{"compound": "K₉Na₃BiSb₃O₁₂", "space_group": "C2/m", "system": "Sbᵢ defect", "method": "ML-r2SCAN with HSE06 band edges", "remark": "further charges may be stable", "transition level above valence band (+1/0) [eV]": 1.5}
{"compound": "YKSe₂", "space_group": "P2₁2₁2₁", "system": "Kᵢ defect", "method": "ML-r2SCAN with HSE06 band edges", "remark": "further charges may be stable", "transition level above valence band (+1/0) [eV]": 2.7}
{"compound": "TmAuW2O8", "space_group": "P2/c", "system": "Nd on Au's site", "method": "ML-r2SCAN with HSE06 band edges", "remark": "further charges may be stable; 4f levels left out", "transition level above valence band (+1/0) [eV]": 2.3}
{"compound": "Bi₂ZnZrO₆", "space_group": "R3", "system": "Ni_Zr defect", "method": "ML-HSE", "remark": "further charges may be stable", "transition level above valence band (+1/0) [eV]": 0.3}